Rough figures, taken from calculations and perturbed at random.

Approximate r2SCAN+rVV10 with HSE06 band edges predicts the conduction-band offset (ScAl3N4 minus PtF4) for ScAl3N4(010) [wurtzite (11-20)] on top of platinum tetrafluoride (110) to be 1.42 eV.
The approximate r2SCAN+rVV10 with HSE06 band edges value of the conduction-band offset (LaOF minus Sr3GeO) for lanthanum oxyfluoride (100) on top of Sr3GeO(100) is about 0.74 eV.
With approximate r2SCAN+rVV10 with HSE06 band edges, the conduction-band offset (Mg2V2O7 minus K2O) for P-1 Mg2V2O7(001) on Fm-3m K2O(111) is about -1.30 eV.
In this work, the conduction-band offset (La2O3 minus AlInP2) for cubic lanthanum oxide (110) on top of AlInP2(112) [zincblende (110)] at the approximate r2SCAN+rVV10 with HSE06 band edges level is 0.1 eV.
The approximate r2SCAN+rVV10 with HSE06 band edges prediction for the conduction-band offset (BaSrTi2O6 minus CdZnTe2) of BST50(100) [perovskite (110)] on top of CdZnTe2(100) [zincblende (110)] is -0.88 eV.
